V8As (411) surface (space group I4/mmm); ML-DFT-r2SCAN; γ_surf 2.5 J/m^2
BaFe (space group Pnma), one iron and one barium atom with their lattice sites swapped, charge: 0; ML-DFT-r2SCAN; ΔE for site exchange of a nearby atom pair 3.6 eV
Sb2O2S (space group R3m); ML-r2SCAN+rVV10 (remark: without LO-TO splitting); highest phonon wavenumber at q = 0 (without LO–TO splitting) 562 cm⁻¹
amorphous SiO2/HfO2 with an oxide layer of 75% Sn and 25% V; ML-DFT-r2SCAN (remark: a learned potential made the glass; this method failed a lab check; the HfO2 is largely crystalline); ΔV_T -0.08 V
amorphous Pb71Te29 oxide; ML-DFT-r2SCAN (remark: a learned potential made the glass); dielectric constant κ (static) 19
Zr2Si/6H-SiC(0001) stack; ML-DFT-r2SCAN; interfacial energy γ 1.6 J/m^2
Sr2CaCl6 (space group P-3), temperature: 300; ML-r2SCAN+rVV10; r2SCAN-BTE orientationally averaged lattice thermal conductivity at 300 K in the isotopically pure limit 1.0 W/(m K)
Y2Co2Se5 (space group C2/c); ML-DFT-r2SCAN; predicted band gap 0.7 eV
Ge4SiO4TeSe5 (100) surface (space group P-4); ML-DFT-r2SCAN; γ_surf 0.5 J/m^2
perovskite-type RbTaO3 (111) surface; ML-r2SCAN+rVV10; ionization potential (IP) 5.3 eV
ScCoBN (111) surface (space group P4/nmm); ML-DFT-r2SCAN; workfunction 3.8 eV
NdPt2(111)/La2O2Te(103) stack; ML-r2SCAN+rVV10 with HSE06 band edges (remark: this method failed a lab check; 4f levels left out); n-SBH 1.1 eV
LuPaO4 (space group P4/mmm), fluorine substituting for oxygen; ML-r2SCAN with HSE06 band edges (remark: further charges may be stable); transition level ε(+/0) measured from the VBM 3.6 eV
FeRh6Cu3 (10-2) surface (space group P2_1/m); an ML model of the study of adsorption in HSE06+D4 (starting from r2SCAN+rVV10's structures); O adsorption energy (HSE06+D4) 0.1 eV
CaMnO3(001) covered by Cu2ZnSiS4(010); ML-r2SCAN+rVV10 (remark: this method failed a lab check); interfacial work of separation 0.9 J/m^2
Cs2UTe4 (space group C2/c); ML-r2SCAN and r2SCAN+rVV10; electronic contribution to the dielectric constant 9